Learned estimates of DFT results for possibly hypothetical materials

InAs/AlAs0.5625P0.4375 on InAs(001) / ML-HSE06 + SOC (remark: this method failed a lab check) / electron barrier from the first layer into the second 0.62 eV
Ba6RhPt2Ag (13-41) (space group R3, rhombohedral) / ML-r²SCAN / surface energy 0.42 J/m²